Output of a DFT surrogate

| formula | symmetry | functional | absorptive part ε2 of the complex permittivity for 633 nm light |
|---|---|---|---|
| LaHoMg6 | #187 | ML-r²SCAN | 17.7 |
| VPdIn | #194 | ML-r²SCAN | 19.8 |